A fitted model's guesses for materials that may not exist (not first-principles results):

monoclinic Ca2Rh3O8(100) surface (space group C2/m, #12); ML-r²SCAN; estimated band gap energy at the crystal face 0.14 eV